Machine-learning estimates, not calculations

Formula; Functional; Work of separation [J/m2]
ZrC(100)/Nb4N5(001) junction; ML-estimated r²SCAN+rVV10; 2.3
YAg(111)/Ti5Te4(110) junction; ML-estimated r²SCAN+rVV10; 1.3